Crystal; Space group; System; Functional; Remark; Result
Sc4Al2CuGa; No. 166; (11-20)-oriented surface; ML-r²SCAN; -; work function 3.90 eV
bilayer NiSeO3; -; -; ML-r2SCAN+rVV10; this method failed a lab check; work of separation 0.344 J/m²
CrBi; No. 1; -; ML-r²SCAN; -; resistivity at 300 K 91 μΩ cm
Y4Sc2Cu3Tc3; No. 63; -; ML-r²SCAN; -; shear modulus 33.8 GPa
Si3As2O9; I-43m; O vacancy; ML-DD-RSH-CAM; further charges may be stable; transition level above valence band (+1/0) 3.67 eV
Dy4NbSi2RhO14; No. 62; -; ML-r²SCAN; -; hole mass 6.9 m_e
Pm-3m TbMg(110) on Fm-3m Li3N(100), fit 4; -; -; ML-r2SCAN+rVV10 with HSE06 band edges; "this method failed a lab check; 4f levels left out"; electron barrier 0.98 eV
AsGeSi; No. 12; -; ML-HSE06; -; predicted band gap 0.96 eV